Formula, Space group, System, Theory, κ_lat without phonon-isotope scattering [W/m·K]
ordered SrSn₀.₅Ge₀.₅P₂, "I4̄, No. 82", at 300 K, ML-r2SCAN, 0.93